Estimated by a model fitted to DFT

Compound  Theory  Remark  Interfacial work of separation [J/m^2]
cubic TiC(100) grown on B1 NdS(100)  ML-predicted r2SCAN+rVV10  -  1.29
cubic AlAs(100) grown on antifluorite K2Te(110)  ML-predicted r2SCAN+rVV10  -  0.91
trigonal Ta2C(01-11) grown on rhombohedral Ba3As2O8(01-12)  ML-predicted r2SCAN+rVV10  this method failed a lab check: work of separation  1.24
P31c Si3N4(10-10) on P-4m2 AlGaAs2(112) [zincblende (110)]  ML-predicted r2SCAN+rVV10  -  1.78